Machine-learning estimates, not calculations

With ML-estimated r²SCAN+rVV10, we obtain for Pm-3m FeCo(110) on P-3m1 SrMg2Bi2(0001) (remark: this method failed a lab check: work of separation) a work of separation of 1.8 J/m^2.
Calculations on hexagonal CdSe (10-10)/cubic Cs2TeCl6 (111) with ML-estimated r²SCAN+rVV10 yield a work of separation of 0.2 J/m^2.
With ML-estimated r²SCAN+rVV10, we obtain for β-W (100)/orthorhombic Ag2SiO3 (001) (remark: this method failed a lab check: work of separation) a work of separation of 3.2 J/m^2.
With ML-estimated r²SCAN+rVV10, we obtain for rhombohedral Ni3Se2 (01-12)/hexagonal LaGa2 (10-11) a work of separation of 1.4 J/m^2.
With ML-estimated r²SCAN+rVV10, we obtain for Cmcm NiB(010) on Pm-3m Ni3Si(110) a work of separation of 4 J/m^2.
Calculations on tetragonal Hf3Te2 (001)/tetragonal CoPt (101) with ML-estimated r²SCAN+rVV10 yield a work of separation of 1 J/m^2.
Calculations on Fm-3m Yb(111) on Im-3m W(100) with ML-estimated r²SCAN+rVV10 yield a work of separation of 2.6 J/m^2.
Calculations on R-3m KLaO2(0001) on Fm-3m CeO2(111) with ML-estimated r²SCAN+rVV10 yield a work of separation of 0.4 J/m^2.
Calculations on CaCu5-type YCo5 (0001)/hexagonal LaSeF (0001) with ML-estimated r²SCAN+rVV10 (remark: this method failed a lab check: work of separation) yield a work of separation of 1.2 J/m^2.
Calculations on B20 PdGa (100)/fcc Co (111) with ML-estimated r²SCAN+rVV10 yield a work of separation of 3.2 J/m^2.
Calculations on the NbSi2 (11−21)–Ni (001) interface with ML-estimated r²SCAN+rVV10 (remark: this method has passed no lab check, and failed one on pairs that react) yield a work of separation of 4.6 J/m^2.
Calculations on hexagonal ScB2 (11-20)/orthorhombic Pd3Te2 (010) with ML-estimated r²SCAN+rVV10 yield a work of separation of 2.7 J/m^2.
With ML-estimated r²SCAN+rVV10, we obtain for Pm-3m TaIr3(111) on Pm-3m ScPt(111) a work of separation of 3.8 J/m^2.
With ML-estimated r²SCAN+rVV10, we obtain for P6/mmm ZrB2(10-11) on Fm-3m Ca(110) a work of separation of 1.9 J/m^2.
Calculations on P63/mmc Ta4AlC3(0001) on C2/m Ni3Sn4(100) with ML-estimated r²SCAN+rVV10 yield a work of separation of 3.9 J/m^2.
With ML-estimated r²SCAN+rVV10, we obtain for monoclinic Ni3Sn4 (001)/chalcopyrite CuAlTe2 (001) (remark: this method failed a lab check: work of separation) a work of separation of 1.1 J/m^2.
Calculations on C2/m TiO(20-1) on Fm-3m SnF3(100) with ML-estimated r²SCAN+rVV10 (remark: this method failed a lab check: work of separation) yield a work of separation of 2.2 J/m^2.
Calculations on fcc Ag (100)/hexagonal MoS2 (0001) with ML-estimated r²SCAN+rVV10 (remark: this method failed a lab check: work of separation) yield a work of separation of 0.8 J/m^2.
With ML-estimated r²SCAN+rVV10, we obtain for tetragonal Mn2Au (001)/cubic Lu2Ti2O7 (100) (remark: this method failed a lab check: work of separation) a work of separation of 1.4 J/m^2.
Calculations on P63/mmc Ru(10-10) on P212121 BeO2H2(011) with ML-estimated r²SCAN+rVV10 (remark: this method failed a lab check: work of separation) yield a work of separation of 0.8 J/m^2.
With ML-estimated r²SCAN+rVV10, we obtain for tetragonal GeO2 (100)/rock-salt NiO (100) a work of separation of 1.1 J/m^2.
Calculations on cubic SrCl2 (111)/rhombohedral Ca2AsI (0001) with ML-estimated r²SCAN+rVV10 yield a work of separation of 0.4 J/m^2.
Calculations on cubic Li3Sb (100)/tetragonal GeO2 (100) with ML-estimated r²SCAN+rVV10 yield a work of separation of 1.2 J/m^2.
With ML-estimated r²SCAN+rVV10, we obtain for orthorhombic CaAg (111)/cubic SrMg (110) a work of separation of 1.1 J/m^2.
With ML-estimated r²SCAN+rVV10, we obtain for the RhSi (110)–Ba (110) interface (remark: this method has passed no lab check, and failed one on pairs that react) a work of separation of 2.1 J/m^2.
Calculations on tetragonal LaOF (101)/cubic Li2Te (111) with ML-estimated r²SCAN+rVV10 yield a work of separation of 0.5 J/m^2.
With ML-estimated r²SCAN+rVV10, we obtain for cubic GaAs (100)/cubic InP (100) a work of separation of 2.4 J/m^2.
Calculations on cubic SrMg (100)/CsCl-type NdHg (100) with ML-estimated r²SCAN+rVV10 yield a work of separation of 1.8 J/m^2.
Calculations on cubic HfN (100)/WC-type ZrTe (11-20) with ML-estimated r²SCAN+rVV10 yield a work of separation of 1.6 J/m^2.
Calculations on cubic TiRu (111)/hcp Er (10-11) with ML-estimated r²SCAN+rVV10 yield a work of separation of 4 J/m^2.
With ML-estimated r²SCAN+rVV10, we obtain for bcc Mo (110)/cubic Ir (111) a work of separation of 6.1 J/m^2.
With ML-estimated r²SCAN+rVV10, we obtain for Pm-3m Pd3Sn(110) on P42/mnm IrO2(100) a work of separation of 2.1 J/m^2.